Estimates, from a fitted model

ML-estimated refractive index:
RbSrF3 (rubidium strontium fluoride) = 1.39
Ga2SiO5 = 1.76
K2LiNdB2O6 = 1.67
SrZnBr4 = 1.78
Sr3Al2Ge3O12 = 1.78
Zn5B3O9F = 1.71
Na2MnCr2O8·2H2O = 1.91
Li2Mn0.15Be0.85F4 = 1.32